Calculated results with some random noise added

{"formula": "baddeleyite-type HfO2", "case": "Al_Hf-Sn_Hf complex", "xc": "approximate HSE06", "remark": "the host may rearrange around Al_Hf–Sn_Hf(+1); the host may rearrange around Al_Hf(+1)", "complex binding energy for total charge +1 [eV]": 0.2}
{"formula": "wurtzite GaN", "case": "one P atom in place of a host N atom and the Fe_Ga substitutional defect on neighbouring sites", "xc": "approximate HSE06", "binding energy (Fermi level at the conduction band's bottom) [eV]": 0.24}
{"formula": "α-Al2O3", "case": "vacancy on the O sublattice in the first coordination shell of a single Cl atom replacing O", "xc": "approximate HSE06", "binding energy evaluated at mid-gap [eV]": 0.43}
{"formula": "Si", "sg": "Fd-3m", "case": "vacancy-mediated Al diffusion, diamond-cubic, on Si's site, paired with a vacancy of Si, charge 0, unpaired electrons: 1", "xc": "approximate HSE06", "hopping barrier for long-range diffusion (in all three dimensions) [eV]": 1.66}
{"formula": "4H-SiC", "case": "Cl in place of one C atom", "xc": "approximate HSE06", "transition level above valence band (+2/+1) [eV]": 2.27}